Surrogate-model predictions

orthorhombic OsAs2 (010) with a cubic TiW (100) [bcc (100)] overlayer was studied in surrogate r2SCAN+rVV10 (remark: this method failed a lab check: work of separation), where its work of separation W_sep equals 3.6 J/m2.